{"formula": "Y8Mn4Si4S3O21", "sg": "P21/c", "case": "(100) surface, from the bulk band edges", "xc": "ML-r2SCAN+U", "ionization potential (IP) [eV]": 4.80}